Properties predicted by machine learning for known or invented materials (not simulated directly).

When tetragonal MoPd6In in P4/mmm, tetragonal is calculated with ML-r2SCAN meta-GGA, the estimated energy gap is 0.00 eV.
We ran ML-r2SCAN+rVV10 on a-Ge-Te-Si (41 at.% Te and 11 at.% Si, balance Ge) (remark: a learned potential made the glass) and found that its mass density (ρ) is 5.14 g/cm^3.